Properties predicted by machine learning for possibly hypothetical materials (not simulated directly):

With ML-r2SCAN+U, we obtain for the calcium manganese titanium oxide Ca2MnTiO6 in Fm-3m (T = 300 K) a frequency at which the normalised accumulated lattice thermal conductivity reaches 90% of 382 1/cm.